Task: estimate the ML-DFT-r2SCAN result for GaW3Si2 (F222).
Answer: estimated band gap E_g 0.00 eV

Q: What does ML-DFT-r2SCAN give for Hf₄Zn₃Pd (#47)?
A: The estimated band gap E_g is 0.00 eV.

Q: What does ML-DFT-r2SCAN give for La2Y2Ag (I4/mmm)?
A: The estimated band gap E_g is 0.00 eV.

Q: What does ML-DFT-r2SCAN give for Sc₁₁Te₈Se₅ (#65)?
A: The estimated band gap E_g is 0.00 eV.